Surrogate-model predictions

Calculations on CaF2 (110) covered by Co2MnSi (110) with ML-predicted r²SCAN+rVV10 (remark: this method failed a lab check: work of separation) yield a work of separation of 0.7 J/m².
Calculations on CuMnAs (001) covered by Co2B (211) with ML-predicted r²SCAN+rVV10 yield a work of separation of 3.6 J/m².
With ML-predicted r²SCAN+rVV10, we obtain for SrPd5 (0001) covered by MgAu (111) a work of separation of 3.1 J/m².
With ML-predicted r²SCAN+rVV10, we obtain for Al (111) bonded to Na2O (110) (antifluorite structure) (remark: this method failed a lab check: a work of adhesion's change between two substrates) a work of separation of 1.4 J/m².
Calculations on Pnma SrH2(001) on Pnma YCuS2(100) with ML-predicted r²SCAN+rVV10 yield a work of separation of 1 J/m².
Calculations on AlAs (111)A covered by Pr2O2Se (0001) with ML-predicted r²SCAN+rVV10 yield a work of separation of 1.8 J/m².
Calculations on Fm-3m Ni(100) on R-3c Al2O3(01-12) with ML-predicted r²SCAN+rVV10 (remark: this method failed a lab check: work of separation) yield a work of separation of 1.8 J/m².
Calculations on P4/mmm FeNi(001) on Pnma Sr3SiO(100) with ML-predicted r²SCAN+rVV10 (remark: this method failed a lab check: work of separation) yield a work of separation of 1.3 J/m².
Calculations on Li3TaO4 (001) covered by LaSe (100) with ML-predicted r²SCAN+rVV10 (remark: this method failed a lab check: work of separation) yield a work of separation of 1.1 J/m².
Calculations on Fm-3m ZrO2(111) on P63mc GaN(0001)B with ML-predicted r²SCAN+rVV10 yield a work of separation of 2.5 J/m².
With ML-predicted r²SCAN+rVV10, we obtain for P63/mmc NbSe2(0001) on P63/mmc Os(0001) a work of separation of 1.8 J/m².
With ML-predicted r²SCAN+rVV10, we obtain for Al (001) bonded to SiO2 (101) (α-cristobalite structure) (remark: this method failed a lab check: a work of adhesion's change between two substrates) a work of separation of 0.2 J/m².